A fitted model's guesses for materials that may not exist.

1. amorphous silicon lead boron titanium oxide (Si0.6Pb0.15B0.12Ti0.13O1.79): ML-r2SCAN+rVV10 (remark: a learned potential made the glass) Young's modulus 50 GPa
2. amorphous Si69Mg25Cr6 oxide: ML-r2SCAN+rVV10 (remark: a learned potential made the glass) Young's modulus 76 GPa